Rough figures, taken from calculations and perturbed at random

Crystal & Symmetry & System & Method & Remark & Result \\
\hline
monoclinic hafnium(IV) oxide & - & F–vacancy complex (FO–VO) & approximate HSE & at or just beyond a band edge in HSE06 & (3-/2-) charge transition level above the VBM 5.89 eV \\
ordered Hf0.5Zr0.5O2 & Pc, monoclinic & Ga–Y complex (GaHf–YHf), an ordered alloy & approximate HSE & - & (2-/1-) charge transition level above the VBM 1.34 eV \\
α-Al2O3 & R-3c & Cl on O's site next to a vacancy of O & approximate HSE & the host may rearrange around Cl_O–v_O(-1) & (1-/0) charge transition level above the VBM 7.22 eV \\
InGaZnO4 (indium gallium zinc oxide) & P2/m, monoclinic & Ga–W complex (GaZn–WIn), an ordered alloy & approximate HSE & Ga_Zn–W_In(+4) may not be converged & (3+/4+) charge transition level above the VBM 2.07 eV \\
w-aluminium nitride & - & Mg–vacancy complex (MgAl–VAl) & approximate HSE & Mg_Al–v_Al can rearrange into a lower defect & (1-/0) charge transition level above the VBM 1.71 eV \\